* monoclinic Na₃GaS₃ (space group P2₁/c), (101) face: ML-r²SCAN+rVV10 γ_surf 0.42 J/m²
* rhombohedral Sc₃Fe₇Co₂ (space group R-3m): ML-PBEsol ρ(300 K) 31.2 μΩ-cm
* Fe (space group Im-3m), dilute As solute: ML-r2SCAN E_sol relative to the pure solute element 0.08 eV
* tetragonal Ca₃La₂O₆ (space group I4/mmm): ML-PBE0 predicted bandgap energy 4.63 eV
* CdZnTe2 (space group P-4m2), (100) surface: an ML model of the study of adsorption in HSE06 (starting from r²SCAN's structures) HSE06 adsorption energy of O 2.06 eV
* rhombohedral NdSi₂Ni₂₆Sb₈ (space group R32): ML-r2SCAN G-modulus 58 GPa
* monolayer MoSi2N4 on ZrTe2: ML-r²SCAN+rVV10 Wad (unrelaxed) 0.28 J/m²
* Li2MgZnSb2 (space group P-4m2): ML-r²SCAN+rVV10 hole eff. mass 0.36 m₀